Machine-learning estimates, not calculations

Q: What does ML-predicted r2SCAN+rVV10 give for Fe(110) on SnO2-ended BaSnO3(001) (cubic perovskite structure) (remark: this method failed a lab check: a work of adhesion's change between two substrates)?
A: The work of separation is 2.36 J/m².

Task: estimate the ML-predicted r2SCAN+rVV10 result for Fm-3m Pt (111) covered by Fd-3m MgCu₂ (111).
Answer: work of separation 4.41 J/m²

Task: estimate the ML-predicted r2SCAN+rVV10 result for Fm-3m NdSb (100) covered by P2₁3 CoSi (100).
Answer: work of separation 2.33 J/m²

Task: estimate the ML-predicted r2SCAN+rVV10 result for R-3m KLaTe₂ (01-12) covered by P4₂/mnm SnO₂ (101).
Answer: work of separation 1.37 J/m²

Q: What does ML-predicted r2SCAN+rVV10 give for Ag(001) on B-ended MoB2(0001) (rhombohedral MoB2 structure) (remark: this method has passed no lab check, and failed one on pairs that react)?
A: The work of separation is 2.25 J/m².

Q: What does ML-predicted r2SCAN+rVV10 give for I4₁md NbAs (001) covered by Pm-3m Ba₃SnO (100)?
A: The work of separation is 2.11 J/m².

Task: estimate the ML-predicted r2SCAN+rVV10 result for Pm-3m RuAl (100) covered by P6/mmm TiB₂ (10-12).
Answer: work of separation 6.57 J/m²

Q: What does ML-predicted r2SCAN+rVV10 give for Fm-3m CaF₂ (110) covered by P6₃/mmc Zr (0001) (remark: this method failed a lab check: work of separation)?
A: The work of separation is 0.94 J/m².